Approximate values: calculated results with some random noise added.

Turning to P migration by the vacancy mechanism in GaAs (F-43m, zinc-blende, on As's site, paired with a vacancy of As, charge +1), the approximate DFT (r2SCAN) energy of the highest saddle point for an impurity jump amounts to about 2.39 eV.
[approximate DFT (r2SCAN)] The energy of the highest saddle point for an impurity jump for migration of the Al(Ni)–V(Ni) pair in NiSi2 (Fm-3m, cubic, fluorite-type) (remark: In r2SCAN the search met a form with two or more host atoms on other elements' sites, 3.2 eV under the path's top) is 3.60 eV.
The value we adopt for the approximate hybrid DFT (HSE06) energy of the highest saddle point for an impurity jump of Zn migration by the vacancy mechanism in AlN (P63mc, wurtzite, on Al's site, paired with a vacancy of Al, charge -4) (remark: The guest and the vacancy have formal charges of one sign, so they may repel, and be kept together only by the definition) is about 1.3 eV.
Approximate DFT (r2SCAN) puts the energy of the highest saddle point for an impurity jump for Mg migration by the vacancy mechanism in GaAs (F-43m, zinc-blende, on Ga's site, paired with a vacancy of Ga, charge -4) (remark: The guest and the vacancy have formal charges of one sign, so they may repel, and be kept together only by the definition; In r2SCAN a form with the empty site further from the guest, or the host further rearranged, lies up to 0.2 eV below the lowest compact form; The r2SCAN search in 216 sites also met a path whose top is at only about 1.8 eV) at about 0.8 eV.
Approximate DFT (r2SCAN) puts the energy of the highest saddle point for an impurity jump for migration of the Sn(Ti)–V(Ti) pair in Ti (P6_3/mmc, hexagonal, hcp) at about 0.96 eV.
With the approximate DFT (r2SCAN) functional, the energy of the highest saddle point for an impurity jump for migration of the Si(Al)–V(Al) pair in Al2O3 (C2/m, monoclinic, θ-phase, q=-2) works out to 2.99 eV.
Entry for migration of the Nb(Hf)–V(Hf) pair in HfO2 (P2_1/c, monoclinic, monoclinic, q=-3): approximate hybrid DFT (HSE06) energy of the highest saddle point for an impurity jump = about 3.24 eV.
The short answer is that the approximate DFT (r2SCAN) energy of the highest saddle point for an impurity jump for migration of the Sc(Hf)–V(Hf) pair in HfO2 (P2_1/c, monoclinic, monoclinic, q=-5) (remark: The guest and the vacancy have formal charges of one sign, so they may repel, and be kept together only by the definition) is about 2.44 eV.
The approximate DFT (r2SCAN) functional places the energy of the highest saddle point for an impurity jump for migration of the Co(Ir)–V(Ir) pair in Ir (Fm-3m, cubic, fcc) at 1.18 eV.
The predicted energy of the highest saddle point for an impurity jump for migration of the O(C)–V(C) pair in CTi (Fm-3m, cubic, rock-salt), using approximate DFT (r2SCAN), is about 3.80 eV.
The approximate DFT (r2SCAN) data give the energy of the highest saddle point for an impurity jump for N migration by the vacancy mechanism in GeO2 (P42/mnm, rutile, on O's site, paired with a vacancy of O, charge +1) as about 2.38 eV.
[approximate DFT (r2SCAN)] The energy of the highest saddle point for an impurity jump for migration of the Ga(Rh)–V(Rh) pair in Rh (Fm-3m, cubic, fcc) is about 0.2 eV.
The energy of the highest saddle point for an impurity jump that approximate DFT (r2SCAN) assigns to migration of the Ca(Zn)–V(Zn) pair in SeZn (F-43m, cubic, zinc-blende, q=-2) (remark: The r2SCAN search in 128 sites also met a path whose top is at only about 1.3 eV) is about 0.08 eV.
Within the approximate DFT (r2SCAN) approximation, the energy of the highest saddle point for an impurity jump for migration of the Si(Zr)–V(Zr) pair in O2Zr (P2_1/c, monoclinic, monoclinic, q=-4) takes the value about 4.46 eV.
For migration of the Ag(Al)–V(Al) pair in Al (Fm-3m, cubic, fcc), the energy of the highest saddle point for an impurity jump expected from approximate DFT (r2SCAN) is about 0.86 eV.
